Estimates, from a fitted model

Columns: ML-estimated volume per atom [Å³/atom]; ML-estimated melting point [K]; ML-estimated Debye temperature [K]; ML-estimated polycrystalline bulk modulus [GPa]
CCoSn: 13.31 1300 416 174
Cd2Ir3S2 [No. 166]: 17.76 1400 212 129
CeW2: 20.4 2100 203 149
CeClGe: 24.3 1500 260 64
HMn2NbO5: 10.77 1500 462 125
Au6BKLi8N4: 14.92 1000 243 59
Hf2Se9V2 [No. 43]: 22.6 1300 190 37.7
Ca2EuTe2: 34.3 1800 203 34.8